# ML estimates (not simulated directly)

Calculations on the interface of β-Al₁.₂₅In₀.₅Ga₀.₂₅O₃ with β-Al₀.₇₅In₀.₅Ga₀.₇₅O₃ on β-In₀.₂₅Ga₁.₇₅O₃(010) with an ML model of a dielectric-dependent hybrid + SOC (remark: this method failed a lab check) yield a conduction band offset ΔEc (positive if lower in β-Al₁.₂₅In₀.₅Ga₀.₂₅O₃) of -0.42 eV.